Surrogate-model predictions for known or invented materials:

ML-r2SCAN+rVV10 with HSE06 band edges run on RbCl (110) on top of MgO (100) finished: valence-band offset (RbCl minus MgO) = -1.15 eV
ML-r²SCAN run on Rh7Al45 (C2/m), neutral Al vacancy, Al-rich finished: formation energy = 0.31 eV
ML-r²SCAN run on LaNiCuGa2 (P4/nmm) finished: plasma frequency ωp = 4.40 eV
ML-r2SCAN+rVV10 run on a-S90In5Ge5 (remark: a learned potential made the glass) finished: modulus of elasticity in tension = 12.0 GPa
ML-r²SCAN run on NbTlO4 (P2/c) finished: high-frequency dielectric constant = 5.73
ML-r2SCAN+rVV10 with HSE06 band edges run on Os3As2S4 (P21), C incorporated on the As sublattice (remark: further charges may be stable) finished: (0/−) charge transition level above the VBM = 0.49 eV
ML-r²SCAN run on a-SiO2/a-HfO2 heterostructure with a ternary oxide interlayer of 50 cation% Bi and 50 cation% Ge (remark: a learned potential made the glass; this method failed a lab check; the HfO2 is largely crystalline) finished: Vt shift = -0.489 V
ML-r2SCAN with HSE06 band edges run on Zn2Sr2O2SeS (P3m1), Sc incorporated on the Sr sublattice, in the growth limit that most favours this defect (remark: further charges may be stable) finished: defect formation energy E^f for a mid-gap Fermi level = 0.94 eV